A fitted model's guesses for real and hypothetical materials.

Mg$_{6}$Sc$_{2}$Zn$_{4}$Si$_{3}$AgB$_{15}$ (Amm2); ML-r²SCAN; elastic stiffness C12: 67 GPa
Ce$_{2}$NiAs$_{2}$O$_{6}$ (I4/mmm); ML-r²SCAN; elastic stiffness C12: 73 GPa